monolayer HfS2 on Bi(01-12) was studied in ML-r²SCAN+rVV10, where its unrelaxed separation energy per unit area equals 0.34 J/m2.

Within ML-r²SCAN, the (12-1) surface of Ag2Ga2TeS3 (space group C2) is found to have a specific surface energy of 0.40 J/m2.

Within ML-r²SCAN+rVV10, a (210)-oriented surface of orthorhombic La$_4$Au$_2$O$_9$ (space group Pbcn, #60) is found to have a specific surface energy of 1.09 J/m2.

Within ML-HSE, orthorhombic DyAsSe (space group Pnma, #62) (remark: 4f levels left out) is found to have a predicted band-gap energy of 0.09 eV.